{"compound": "a-(Al2O3)0.265(Y2O3)0.25(SiO2)0.485", "method": "ML-hybrid DFT (HSE06)", "remark": "a learned potential made the glass", "estimated bandgap with tail states [eV]": 5.59}
{"compound": "a-Y0.38Si0.37Ta0.25O1.336N0.399", "method": "ML-DFT (r2SCAN)", "remark": "a learned potential made the glass", "estimated bandgap with tail states [eV]": 3.12}
{"compound": "a-Ga0.62Al0.33Sc0.05O1.206N0.196", "method": "ML-DFT (r2SCAN)", "remark": "a learned potential made the glass", "estimated bandgap with tail states [eV]": 2.88}
{"compound": "a-(Y2O3)0.342(SiO2)0.658", "method": "ML-DFT (r2SCAN)", "remark": "a learned potential made the glass", "estimated bandgap with tail states [eV]": 4.62}
{"compound": "a-(SrO)0.459(SiO2)0.365(Al2O3)0.106(Sc2O3)0.071", "method": "ML-hybrid DFT (HSE06)", "remark": "a learned potential made the glass", "estimated bandgap with tail states [eV]": 5.30}
{"compound": "a-Sb30Te22Se48 (at.%)", "method": "ML-hybrid DFT (HSE06)", "remark": "a learned potential made the glass", "estimated Eg excluding tail states [eV]": 1.50}
{"compound": "amorphous S51Sr30Ta19 oxynitride with 39% N", "method": "ML-DFT (r2SCAN)", "remark": "a learned potential made the glass", "estimated bandgap with tail states [eV]": 2.59}
{"compound": "a-(SiO2)0.551(Y2O3)0.246(Al2O3)0.203", "method": "ML-hybrid DFT (HSE06)", "remark": "a learned potential made the glass", "estimated bandgap with tail states [eV]": 5.65}
{"compound": "amorphous Sb9Si7Te84", "method": "ML-r2SCAN+D3", "remark": "a learned potential made the glass", "estimated Eg excluding tail states [eV]": 0.91}
{"compound": "amorphous Si45La42Al13 oxynitride with 37% N", "method": "ML-DFT (r2SCAN)", "remark": "a learned potential made the glass", "estimated bandgap with tail states [eV]": 3.08}
{"compound": "amorphous As48Se52", "method": "ML-hybrid DFT (HSE06)", "remark": "a learned potential made the glass", "estimated Eg excluding tail states [eV]": 2.11}
{"compound": "amorphous S38Te62", "method": "ML-hybrid DFT (HSE06)", "remark": "a learned potential made the glass", "estimated Eg excluding tail states [eV]": 1.32}
{"compound": "a-(Al2O3)0.542(La2O3)0.125(MgO)0.217(SiO2)0.117", "method": "ML-DFT (r2SCAN)", "remark": "a learned potential made the glass", "estimated bandgap with tail states [eV]": 4.11}
{"compound": "amorphous Sb64La26Al10 oxide", "method": "ML-hybrid DFT (HSE06)", "remark": "a learned potential made the glass", "estimated bandgap with tail states [eV]": 4.04}
{"compound": "a-Si0.64Sr0.36O1.193N0.298", "method": "ML-DFT (r2SCAN)", "remark": "a learned potential made the glass", "estimated bandgap with tail states [eV]": 3.46}
{"compound": "a-Ga38Sb22Se40 (at.%)", "method": "ML-hybrid DFT (HSE06)", "remark": "a learned potential made the glass", "estimated Eg excluding tail states [eV]": 1.88}